Machine-learning estimates for materials that may not exist

Within ML-r²SCAN, La4Ge5Si2 (P2/m) is found to have a shear modulus of 41.2 GPa.
Within ML-r2SCAN+U, InTaVO6 (C2/c) is found to have a shear modulus of 79 GPa.
Mg2Rh7 (R-3m) was studied in ML-r²SCAN, where its shear modulus equals 88 GPa.
Zr6In2N (P-3m1) was studied in ML-r²SCAN, where its shear modulus equals 47.1 GPa.
Within ML-r²SCAN, YAg2SnS4 (I-4m2) is found to have a shear modulus of 28.3 GPa.
Within ML-r2SCAN+rVV10, CaPdO3 (Pbcn) is found to have a shear modulus of 64 GPa.
V14WCr (Cmmm) was studied in ML-r²SCAN, where its shear modulus equals 37.2 GPa.
Cu2SeS3 (P21) was studied in ML-r2SCAN+rVV10, where its shear modulus equals 33.1 GPa.
CaY3S4 (Cmmm) was studied in ML-r²SCAN, where its shear modulus equals 53 GPa.
BaAs2Pb2O8 (R-3m) was studied in ML-r²SCAN, where its shear modulus equals 25.9 GPa.
TlNiAsO4 (R-3) was studied in ML-r2SCAN+U, where its shear modulus equals 20.5 GPa.
Zr2VGa4Rh6W4 (P-3m1) was studied in ML-r²SCAN, where its shear modulus equals 85 GPa.